# Approximate values from a learned model for real and hypothetical materials

Compound & Space group & System & Method & Remark & Result \\
\hline
Ta2In3Tc2Rh & Imm2 & - & ML-DFT-r2SCAN & - & crystal density 11.7 g/cc \\
Sn$_4$Ga$_3$Sr & P4/mmm & - & ML-DFT-r2SCAN & - & elastic stiffness constant C$_{44}$ 13.6 GPa \\
Sn$_3$VZr$_4$RbO$_{17}$ & C2/c & - & ML-DFT-HSE06 & - & predicted minimum direct band gap 3.87 eV \\
AgZrFeCo & F-43m & - & ML-DFT-r2SCAN & - & root-mean-square Fermi velocity 4.15 ×10⁵ m/s \\
Ru$_3$Sn$_2$AgTc & I4/mcm & - & ML-DFT-r2SCAN & - & imaginary part of the interband dielectric function at 2 eV 27.9 \\
film of F$\bar{4}$3m CdS(110) on P2$_1$/c Ba$_2$TiO$_4$(001) & - & - & ML-r2SCAN+rVV10 & - & interface dipole (ID) 2.13 eV \\
cadmium germanium phosphide (CdGeP$_2$) & I$\bar{4}$2d & substitutional Si impurity at the P site, in the growth limit that most favours this defect & ML-r2SCAN with HSE06 band edges & further charges may be stable & energy of formation for net charge -1 with the electron chemical potential at the VBM 1.98 eV \\
InPt$_2$Dy$_2$ & R$\bar{3}$ & - & ML-DFT-r2SCAN & - & Debye temperature θ$_D$ 202 K \\
ordered TlAs$_{0.5}$P$_{0.5}$ & P6$_3$/mmc & - & ML-DFT-r2SCAN & - & imaginary relative permittivity (2nk) at 633 nm 15.3 \\
Th$_8$H$_{16}$Au$_2$N$_8$Ni & C2/m & - & ML-r2SCAN+rVV10 & - & Debye velocity 2.41 km s⁻¹ \\
Cu3Ni4O7 & P1 & - & ML-r2SCAN+U+rVV10 and HSE06 & - & total infrared absorption intensity 6863 km/mol \\
SnUCl$_6$ & P$\bar{3}$1c & - & ML-HSE06+D3 & - & μ_0M_s 0.089 T \\